# Surrogate-model predictions

Calculations on B1 H1 Mg1 O3 in P2₁/c with ML-r2SCAN + SOC yield a valence spin splitting of 0.0 meV.